Surrogate-model predictions

P-6m2 tungsten carbide (10-10)/P4/nmm calcium hydride bromide (001) | ML-estimated r2SCAN+rVV10 (remark: this method failed a lab check: work of separation) | work of separation: 0.28 J/m²
Im-3m Nb(100) on I4/mcm Ir3Si(001) | ML-estimated r2SCAN+rVV10 | work of separation: 5.56 J/m²